PbHoCuSe3 (space group Pnma); ML-r²SCAN+rVV10; cV(298 K) 0.214 J/g·K
Mg2CrWO6 (space group P1); ML-r²SCAN+U; cV(298 K) 0.479 J/g·K
TlNb2O5 (space group Cmcm); ML-r2SCAN; cV(298 K) 0.335 J/g·K
MoSbO5 (space group C2/c); ML-r²SCAN+U; cV(298 K) 0.432 J/g·K
Y2ScCr3N9 (space group P21/m); ML-r2SCAN; cV(298 K) 0.524 J/g·K
CoY2SnO6 (space group Cmme); ML-r²SCAN+U; cV(298 K) 0.440 J/g·K
CuAsS2 (space group Pnma); ML-r²SCAN+rVV10; cV(298 K) 0.453 J/g·K
BaYAgS3 (space group I-4m2); ML-r²SCAN+rVV10; cV(298 K) 0.328 J/g·K